- Ta$_{15}$Ga$_{2}$Ru$_{9}$Pb$_{2}$ in Cm: ML-DFT-r2SCAN formation energy -0.3 eV per atom
- ZnAs2 in P21/c, C on As's site: ML-DD-RSH-CAM (remark: further charges may be stable) transition level above valence band (0/-1) 0.0 eV
- Y$_{5}$PtTe$_{4}$(114) slab in I4/mmm: ML-DFT-r2SCAN work function 3.1 eV
- Fr$_{2}$PtSb$_{2}$ in Cmcm: ML-G0W0 with spin-orbit coupling estimated band gap 1.3 eV
- NaPaN$_{2}$ in I4$_{1}$/amd: ML-DFT-r2SCAN estimated band gap 2.1 eV
- melt-quenched amorphous GeAsTeSe (atomic ratio Ge:As:Te:Se = 10:17:29:44): ML-r2SCAN+rVV10 (remark: a learned potential made the glass) density 4.8 g/cm³
- VP in P63/mmc, (10-11) surface: ML-DFT-r2SCAN surface energy 2.0 J/m²
- Y2Zn2O5 in Pna21: ML-DFT-r2SCAN estimated band gap 2.7 eV
- CaLaMg3In3 in P1: ML-DFT-r2SCAN resistivity at 300 K 39 μΩ cm
- Cd$_{2}$OSe in I$\bar{4}$2d, Cd$_{\mathrm{i}}$ migration, ion charge: 2, path: the easiest: ML-HSE06 on a learned potential's paths migration barrier 0.3 eV
- SrSeO3 in P21/m, Ni on Sr's site, in the growth that favours it most: ML-r2SCAN with HSE06 band edges (remark: further charges may be stable) formation energy with Fermi level in mid gap 1.5 eV
- InSb2O4I in C2: ML-DFT-HSE06 estimated band gap 2.3 eV